Estimates, from a fitted model

Columns: ML-estimated elastic constant c11 [GPa]; ML-estimated temperature of fusion [K]; ML-estimated volume per atom [Å³]
Cs2TeBr5.95Cl0.05 = 19.3 1012 36.1
PtCoMn = 242 1685 13.56
CoGdO2 = 204 1964 13.35
Ta5NdAs2O19 = 240 1659 13.48
ordered K0.5Rb0.5Br = 34.1 922 38.7
Co0.05Fe0.95 = 221 1652 11.80
Pt0.78Fe0.22 = 308 1651 14.47
Fe3Ga6Y4O18 = 243 1797 11.79
Zn2Si = 135 991 17.36
NaH0.47F0.53 = 63 942 13.72
In3DyCl12 = 29.3 626 28.0
Ba3FeSb2O9 (space group P63/mmc) = 178 1783 14.29
HfW2Se8 = 58 1150 26.5
FeY = 94 1405 20.6
HfO = 399 2887 12.10
K0.95Rb0.05Cl = 39.8 991 31.6
Ga12Fe4Y3 = 174 1249 16.51
MgBAl = 255 1410 13.61
Cu0.97Au0.03 = 173 1296 11.94
Dy2Ru2O7 = 331 2031 11.89
Zr0.3B0.7NiSn = 235 1423 14.62
HfGeS4 = 106 1396 21.8
Cu0.99Au0.01 = 170 1327 11.82
Ti0.39V0.61 = 163 1697 15.28